orthorhombic K₃TaTe₄ (potassium tantalum telluride) [Pnma, #62], interstitial tellurium diffusion, path: the easiest
functional: ML-r²SCAN+rVV10 on a learned potential's paths
activation barrier for hopping: 0.34 eV